Surrogate-model predictions

Formula & Symmetry & System & Method & Result \\
\hline
HfO2 & Pca21 & 1NN complex of a single Ba atom replacing Hf with Sr substituting for Hf & estimated HSE06 & charge-conserving binding energy for Ba_Hf(-2) + Sr_Hf(-2) → Ba_Hf–Sr_Hf(-4) -0.32 eV \\
zinc-blende BAs & - & Ge_B-N_i pair & ML-estimated HSE06 & binding energy (positive if they attract) (Ge_B(+1) + N_i(-1) → Ge_B–N_i(0)) 0.62 eV \\